Surrogate-model predictions

tetragonal FeNi(101)/triclinic magnesium pyrovanadate (001) was studied in ML-predicted r2SCAN+rVV10 (remark: this method failed a lab check: work of separation), where its work of separation equals 1.2 J/m².

monoclinic Ni₃Sn₄(100)/rhombohedral nickel chloride (0001) was studied in ML-predicted r2SCAN+rVV10 (remark: this method failed a lab check: work of separation), where its work of separation equals 0.5 J/m².